Machine-learning estimates, not calculations

film of hexagonal LiPd(0001) on cubic CaF2(111) by ML-predicted r2SCAN+rVV10 (remark: this method failed a lab check: work of separation) => interface separation energy 0.65 J m-2
P63/mmc ScTe(10-10) on R-3m GaGeTe(0001) by ML-predicted r2SCAN+rVV10 (remark: this method failed a lab check: work of separation) => interface separation energy 0.19 J m-2
film of cubic ScNiSb(110) on SiC(110) (F-43m) by ML-predicted r2SCAN+rVV10 => interface separation energy 2.68 J m-2
Fm-3m Co2MnGa(100) on P6/mmm HfB2(11-20) by ML-predicted r2SCAN+rVV10 => interface separation energy 4.85 J m-2
film of 413 MAX phase AlTi4N3(0001) on tetragonal VNi3(001) by ML-predicted r2SCAN+rVV10 => interface separation energy 5.71 J m-2
film of tetragonal Bi2OS2(001) on spinel MgSc2S4(100) by ML-predicted r2SCAN+rVV10 => interface separation energy 0.55 J m-2
film of tetragonal Sr2Nb5O9(001) on tetragonal SrS2(112) by ML-predicted r2SCAN+rVV10 (remark: this method failed a lab check: work of separation) => interface separation energy 1.05 J m-2
film of face-centered cubic Pb(100) on rhombohedral GeTe(11-20) by ML-predicted r2SCAN+rVV10 (remark: this method failed a lab check: work of separation) => interface separation energy 0.59 J m-2
film of cubic YPt3(110) on L21 Co2MnSn(100) by ML-predicted r2SCAN+rVV10 => interface separation energy 4.47 J m-2
film of tetragonal Zr5Te4(100) on rhombohedral Bi2Te3(0001) by ML-predicted r2SCAN+rVV10 (remark: this method failed a lab check: work of separation) => interface separation energy 0.36 J m-2
film of orthorhombic CaBr2(110) on cubic CeO2(110) by ML-predicted r2SCAN+rVV10 => interface separation energy 0.33 J m-2
Fm-3m InTe(110) on R-3m RbLaO2(10-14) by ML-predicted r2SCAN+rVV10 (remark: this method failed a lab check: work of separation) => interface separation energy 0.5 J m-2
film of tetragonal MoO2(001) on hexagonal Tc(0001) by ML-predicted r2SCAN+rVV10 => interface separation energy 2.47 J m-2
film of cubic YPd3(100) on tetragonal BaS3(100) by ML-predicted r2SCAN+rVV10 (remark: this method failed a lab check: work of separation) => interface separation energy 2.56 J m-2
film of rhombohedral BaNiF6(10-10) on t-ZrO2(001) by ML-predicted r2SCAN+rVV10 => interface separation energy 0.44 J m-2
film of hexagonal Hf5Al3N(10-10) on cubic Ir(110) by ML-predicted r2SCAN+rVV10 => interface separation energy 5.45 J m-2
film of orthorhombic LaInO3(110) on zircon-type HfSiO4(101) by ML-predicted r2SCAN+rVV10 => interface separation energy 1.68 J m-2
Fm-3m Al(100) on P-4m2 AlInAs2(112) [zincblende (110)] by ML-predicted r2SCAN+rVV10 (remark: this method failed a lab check: work of separation) => interface separation energy 1.08 J m-2
Pnnm Zr2Se(010) on P63/mmc Sr(10-10) by ML-predicted r2SCAN+rVV10 => interface separation energy 1.51 J m-2
I4/mmm Y2BiO2(103) on Pm-3m MgPd(110) by ML-predicted r2SCAN+rVV10 => interface separation energy 1.44 J m-2
film of orthorhombic BaPd(111) on β-Co(111) by ML-predicted r2SCAN+rVV10 => interface separation energy 2.08 J m-2
film of cubic Laves phase YNi2(111) on hexagonal WSe2(0001) by ML-predicted r2SCAN+rVV10 (remark: this method failed a lab check: work of separation) => interface separation energy 1.43 J m-2
F-43m ZnSe(110) on Fm-3m CaF2(110) by ML-predicted r2SCAN+rVV10 => interface separation energy 0.69 J m-2
film of hexagonal Hf5Ge3(0001) on rhombohedral InSe(0001) by ML-predicted r2SCAN+rVV10 (remark: this method failed a lab check: work of separation) => interface separation energy 2.06 J m-2